Estimates for ideal, clean interfaces

At the surrogate r²SCAN+rVV10 level, Pm-3m TiRu(110) on Cmcm YSi(001) shows a work per unit area to separate the interface into two free surfaces of 2.96 J m⁻².

At the surrogate r²SCAN+rVV10 level, the tetragonal MnIr(101)/monoclinic Lu2Si2O7(110) interface (remark: this method failed a lab check: work of separation) shows a work per unit area to separate the interface into two free surfaces of 1.15 J m⁻².